Rough figures, taken from calculations and perturbed at random.

For the vacancy formation energy for Al migration by the vacancy mechanism in Ti (P63/mmc, hcp, on Ti's site, paired with a vacancy of Ti), the approximate r2SCAN value is 2.30 eV.
For a system consisting of a largely disordered Sc3Pt gate on a-HfSiO4, with 2 O/nm² at the interface (remark: a learned potential made the glass; doubtful), the approximate r2SCAN with HSE06 band edges hole barrier is about 5.24 eV.
Question: For MgTe(10-10) (P6_3mc) on top of RaF2(111) (Fm-3m), what is the conduction offset (film less substrate) in approximate r2SCAN+rVV10 with HSE06 band edges? Answer: about -0.9 eV.
For CaI2(0001) (P-3m1) on top of Bi2Te3(0001) (R-3m), the approximate r2SCAN+rVV10 with HSE06 band edges conduction offset (film less substrate) is about 2.11 eV.
For a vacancy of In next to a vacancy of O in bixbyite In2O3 (Ia-3) (remark: the host may rearrange around v_In–v_O(+3); the host may rearrange around v_In–v_O(+2)), we find the approximate HSE06 transition level above valence band (+3/+2) to be about 0.2 eV.
The approximate HSE06+SOC hole barrier from the first layer into the second for the interface of InAlAs (37.5% In) with AlAsSb (37.5% Sb) on a (001) GaAs0.6875Sb0.3125 substrate is -0.3 eV.
The transition level above valence band (+3/+2) obtained with approximate r2SCAN for a Si–W defect pair (Si_Hf–W_Hf) in HfZrO4 (Pc, monoclinic, atomically ordered alloy) is -0.4 eV.
